Estimates, from a fitted model

# ML-estimated coefficient of linear thermal expansion [10⁻⁶ K⁻¹]; ML-estimated volume per atom [Å³ per atom]; ML-estimated θ_D [K]; ML-estimated thermal conductivity [W/(cm K)]
Yb4TcAgO10 8.9 13.0 336 0.020
Rb4NiSnSb2O8 20.9 18.5 260 0.010
Al6Ga2Se3O21 7.2 11.6 560 0.059
CaHfF6 -1.5 18.4 300 0.045